Values estimated by a neural network for materials that may not exist.

ZnPr₃In₄ (space group P4/mmm) | ML-DFT-r2SCAN | unscreened plasma frequency: 3.66 eV
amorphous Hf0.8Sc0.2O1.9 on monolayer MoTe2 | ML-r²SCAN with hybrid band edges (remark: a learned potential made the glass; this method failed a lab check) | electron barrier height: 1.88 eV
CoRh₂ (space group Cm) | ML-DFT-r2SCAN | predicted band gap: 0.00 eV
K₂PdO₃ (space group P3̄m1) | ML-DFT-r2SCAN | m_e*: 2.53 m_e
TaV₅Ge₁₂ (space group P3m1) | ML-DFT-r2SCAN | bulk resistivity at room temperature: 75 uOhm cm
Si₃₀Hf₃.₃O₆₆.₇ glass | ML-r²SCAN+rVV10 (remark: a learned potential made the glass) | energy of formation: -3.03 eV atom⁻¹
amorphous Sc0.8Ca0.2O1.4 on monolayer MoSe2 | ML-r²SCAN with hybrid band edges (remark: a learned potential made the glass; this method failed a lab check) | electron barrier height: 2.79 eV
ordered SnTe₀.₇₅Se₀.₂₅ (space group Pm) | ML-DFT-HSE06 | predicted band gap: 0.47 eV
Al₀.₉₃₇₅Ga₀.₀₆₂₅As₀.₀₆₂₅Sb₀.₉₃₇₅/AlAsSb (87.5% Sb) heterojunction on AlSb(001) | ML-HSE06+SOC (remark: this method failed a lab check) | conduction band offset of AlAs₀.₁₂₅Sb₀.₈₇₅ with respect to Al₀.₉₃₇₅Ga₀.₀₆₂₅As₀.₀₆₂₅Sb₀.₉₃₇₅: -0.06 eV
Al₀.₁₂₅Ga₀.₈₇₅As₀.₈₁₂₅P₀.₁₈₇₅/Al₀.₅₆₂₅Ga₀.₄₃₇₅As₀.₄₃₇₅Sb₀.₅₆₂₅ heterojunction on InP(001) | ML-HSE06+SOC (remark: this method failed a lab check) | conduction band offset of Al₀.₅₆₂₅Ga₀.₄₃₇₅As₀.₄₃₇₅Sb₀.₅₆₂₅ with respect to Al₀.₁₂₅Ga₀.₈₇₅As₀.₈₁₂₅P₀.₁₈₇₅: 0.65 eV
Cs4Ir2I9Cl3 (space group P21/c) | ML-r²SCAN+rVV10 | effective mass (holes): 2.50 m_e
AgBiS₂ (space group P2₁/m), neutral Ag vacancy defect, under silver-rich conditions | ML-DFT-r2SCAN | E_form: 0.66 eV
1T-TaSe₂/1L-WSi₂N₄ | ML-r²SCAN+rVV10 | unrelaxed work of separation W_sep: 0.31 J/m^2
L12 NbIr₃(100)/chalcopyrite-type CuPN₂(101) | ML-r²SCAN+rVV10 (remark: this method failed a lab check) | work of separation (WoS): 3.52 J/m^2
Au(100)/1L-Bi₂Se₃ | ML-r²SCAN+rVV10 with HSE06 band edges (remark: this method failed a lab check) | E_c − E_F at the interface: -0.71 eV
SrBiO (space group C2/m) | ML-DFT-r2SCAN | predicted band gap: 0.00 eV
RhMn₄O₈N₂Br (space group Pmmn) | ML-r²SCAN+rVV10 | rigidity modulus: 28.1 GPa
MnPtSbO₆ (space group P3̄1c) | ML-DFT-HSE06 | predicted band gap: 0.12 eV
Ru₇Cu(0001) surface (space group P3̄m1) | ML-DFT-r2SCAN | specific surface energy: 1.73 J/m^2
SrCuSeF (space group P4/nmm), Se on F's site, in the growth that favours it most | ML-r²SCAN with HSE06 band edges (remark: further charges may be stable) | ΔH_f (E_F = E_VBM + E_g/2): 2.67 eV
TiSi₂(010) (Cmcm)/rhombohedral MnTiO₃(0001) | ML-r²SCAN+rVV10 with HSE06 band edges (remark: this method failed a lab check) | E_c − E_F at the interface: 0.74 eV
BaSc₂Se₄ (space group Cmcm) | ML-DFT-r2SCAN | predicted band gap: 0.88 eV
NaGe₃BiTe₅ (space group Cm) | ML-r²SCAN+rVV10 | bulk modulus B: 32.2 GPa
Ti₃Al deposited on a-HfSiO₄, with 2 O/nm² at the interface | ML-DFT-r2SCAN (remark: a learned potential made the glass; this method failed a lab check) | effective work function (EWF): 4.00 eV